Estimates, from a fitted model

Columns: ML-estimated volume per atom [Å³]; ML-estimated coefficient of thermal conductivity [W/m·K]; ML-estimated Debye temperature Θ_D [kelvin]; ML-estimated formation enthalpy [eV/atom]; ML-estimated microhardness [GPa]
BiFeO6Te | 12.8 4.56 393 -1.40 6.7
TeSeF3 | 19.0 0.98 180 -1.54 1.84
NaBi2P3O12 | 13.4 1.74 372 -2.12 5.00
BaIn2Si2O8 | 13.7 2.48 395 -2.74 6.2
K0.9Ag0.1I | 43 0.83 130 -1.55 0.185
RbDy2Br7 | 34 0.59 128 -2.15 0.60
scandium pyrogermanate | 12.1 7.2 564 -2.87 9.5
LiAu | 15.1 90 202 -0.48 1.03
LiGaSn | 21 5.6 299 -0.26 3.47
LiCdAs | 20 4.37 299 -0.55 2.70
FeAs2H6NS8 | 17.1 1.47 242 -0.27 1.27
RbGaO2 | 16.4 4.24 342 -2.14 4.14
MgBa | 41 16.4 172 -0.09 0.85
MoH7C6NF4 | 10.6 2.07 247 -0.59 1.89
LiMn12 | 12.8 6.9 431 -0.03 4.98
PrH2Ni2 | 11.5 25.5 338 -0.43 4.36